Values estimated by a neural network (not simulated directly)

Crystal; Space group; System; Functional; Ionization potential (IP) [eV]
CdZn4Te4Se; Imm2; (010) surface, from the bulk band edges; ML-r²SCAN+rVV10; 5.45